# Approximate values from a learned model for possibly hypothetical materials

Zn7Ga6Ge6Ru7 (R-3m) by ML-DFT (r2SCAN) -> lightness (L*) 74
Pt4GaAlY2 (P-62m) by ML-DFT (r2SCAN) -> lightness (L*) 75
BaCoZn2Sn (P4/mmm) by ML-DFT (r2SCAN) -> lightness (L*) 76
InZnGa4Sc2 (P4/mmm) by ML-DFT (r2SCAN) -> lightness (L*) 87
Al2RhY (P4/nmm) by ML-r²SCAN+rVV10 -> lightness (L*) 80
Mo2V6S (C2/m) by ML-DFT (r2SCAN) -> lightness (L*) 81
NiIr3Sb2 (Pmc2_1) by ML-DFT (r2SCAN) -> lightness (L*) 78
SnNi6Zn2As (R-3m) by ML-DFT (r2SCAN) -> lightness (L*) 78
Cu5In10Al12Ti3 (C2/m) by ML-DFT (r2SCAN) -> lightness (L*) 85
Pd2Ag6InV (I4/mmm) by ML-DFT (r2SCAN) -> lightness (L*) 84
SnCuMn2Ge (Pmma) by ML-DFT (r2SCAN) -> lightness (L*) 78
Mg2Cu7Al12 (P-3) by ML-DFT (r2SCAN) -> lightness (L*) 88
Sc2Pt9Cu (P4/mmm) by ML-DFT (r2SCAN) -> lightness (L*) 82
Au3Bi6Mg3Ca7 (Cmc2_1) by ML-DFT (r2SCAN) -> lightness (L*) 73
AlMg23Sc6 (Fm-3m) by ML-DFT (r2SCAN) -> lightness (L*) 86
Sc2SiSb (Cmcm) by ML-DFT (r2SCAN) -> lightness (L*) 73
CuZr3Sb3Si2 (P-62m) by ML-DFT (r2SCAN) -> lightness (L*) 77
Ba2Ca2Mg15 (R-3m) by ML-DFT (r2SCAN) -> lightness (L*) 89
GaNiPd6Ba2 (R-3m) by ML-DFT (r2SCAN) -> lightness (L*) 78
Sr3La2Si3Ni3Au11 (Cmcm) by ML-DFT (r2SCAN) -> lightness (L*) 77
PdIr2Ti3 (P4/mmm) by ML-DFT (r2SCAN) -> lightness (L*) 77
Zn4Au2La3 (C2/m) by ML-DFT (r2SCAN) -> lightness (L*) 83
Cu2Ga19Ti4Ca6Ba2 (P4/mmm) by ML-DFT (r2SCAN) -> lightness (L*) 80
Zr2Hf3CaN6 (C2/m) by ML-DFT (r2SCAN) -> lightness (L*) 88